Machine-learning estimates, not calculations

formula  theory  remark  result
NiSi2(110) grown on ZrPtGe(100)  estimated r2SCAN+rVV10  -  work of separation per unit area 3.42 J/m^2
Pm-3m TbZn(100) on P42/nmc ZrO2(100)  estimated r2SCAN+rVV10  this method failed a lab check: work of separation  work of separation per unit area 2.2 J/m^2
rock salt-structured TaN(001)–Nb(110) interface  estimated r2SCAN+rVV10  this method has passed no lab check, and failed one on pairs that react  interface separation energy 3.28 J/m^2
Im-3m V(110) on P2/c ScNbO4(110)  estimated r2SCAN+rVV10  this method failed a lab check: work of separation  work of separation per unit area 2.59 J/m^2
Sn(101) grown on SnS(100)  estimated r2SCAN+rVV10  this method failed a lab check: work of separation  work of separation per unit area 0.46 J/m^2
FeP2(101) grown on GaP(110)  estimated r2SCAN+rVV10  -  work of separation per unit area 1.48 J/m^2
PtSb(10-11) grown on ZrH2(101)  estimated r2SCAN+rVV10  -  work of separation per unit area 2.18 J/m^2
BaMoO4(112) grown on Cu3NbS4(100)  estimated r2SCAN+rVV10  -  work of separation per unit area 0.68 J/m^2
Pm-3m LuMg(110) on Pm-3m TmTl(111)  estimated r2SCAN+rVV10  -  work of separation per unit area 2.01 J/m^2
CaWO4(112)–TiN(001) interface  estimated r2SCAN+rVV10  this method failed a lab check: a work of adhesion's change between two substrates  interface separation energy 0.75 J/m^2
Fm-3m Al(111) on P63/mmc Al5C3N(0001)  estimated r2SCAN+rVV10  this method failed a lab check: work of separation  work of separation per unit area 0.93 J/m^2
WSe2(0001) grown on CaO2(001)  estimated r2SCAN+rVV10  -  work of separation per unit area 0.34 J/m^2
Ar(100) grown on LiRhO2(0001)  estimated r2SCAN+rVV10  -  work of separation per unit area 0.13 J/m^2
Fm-3m LuS(100) on Pbam Bi2Al4O9(010)  estimated r2SCAN+rVV10  this method failed a lab check: work of separation  work of separation per unit area 1.38 J/m^2
InGaP2(112) [zincblende (110)] grown on Na2PtO2(010)  estimated r2SCAN+rVV10  -  work of separation per unit area 0.63 J/m^2
Nb(100) grown on TeO2(101)  estimated r2SCAN+rVV10  this method failed a lab check: work of separation  work of separation per unit area 3.59 J/m^2
TiTe2(0001) grown on BaB2Se6(001)  estimated r2SCAN+rVV10  this method failed a lab check: work of separation  work of separation per unit area 0.25 J/m^2
TaAs2(20-1) grown on Sr4As2O(001)  estimated r2SCAN+rVV10  this method failed a lab check: work of separation  work of separation per unit area 0.97 J/m^2
Fd-3m Ti2C(110) on Pm-3m FeCo(110)  estimated r2SCAN+rVV10  -  work of separation per unit area 3.5 J/m^2
BaZrO3(100) grown on SrF2(110)  estimated r2SCAN+rVV10  -  work of separation per unit area 1.01 J/m^2
Cmce Ga(111) on I4/mmm SrGa4(101)  estimated r2SCAN+rVV10  -  work of separation per unit area 1.81 J/m^2
TiSi2(021) [Cmcm] grown on PdCu3(110)  estimated r2SCAN+rVV10  -  work of separation per unit area 3.49 J/m^2
LaZn(110) grown on Ba3GeO(010)  estimated r2SCAN+rVV10  this method failed a lab check: work of separation  work of separation per unit area 0.96 J/m^2
Fe2B(001) grown on ScN(100)  estimated r2SCAN+rVV10  this method failed a lab check: work of separation  work of separation per unit area 1.93 J/m^2
Ag2SO4(111) grown on HfSiO4(110)  estimated r2SCAN+rVV10  -  work of separation per unit area 0.88 J/m^2
Nb3Ge(100) grown on ScB12(100)  estimated r2SCAN+rVV10  -  work of separation per unit area 5.24 J/m^2
Amm2 BaTiO3(100) on P42/m PdS(001)  estimated r2SCAN+rVV10  -  work of separation per unit area 1.03 J/m^2
AlGaN2(010) [wurtzite (10-10)] grown on ZnWO4(010)  estimated r2SCAN+rVV10  -  work of separation per unit area 1.66 J/m^2
ScNi2(110) grown on Ca3PN(110)  estimated r2SCAN+rVV10  this method failed a lab check: work of separation  work of separation per unit area 2.36 J/m^2
Ta2GaC(0001) grown on Tl2O(0001)  estimated r2SCAN+rVV10  this method failed a lab check: work of separation  work of separation per unit area 1.47 J/m^2
AlPO4(10-10) grown on ZnF2(101)  estimated r2SCAN+rVV10  -  work of separation per unit area 1.1 J/m^2
Pd3Te2(010) grown on GaP(110)  estimated r2SCAN+rVV10  this method failed a lab check: work of separation  work of separation per unit area 1.07 J/m^2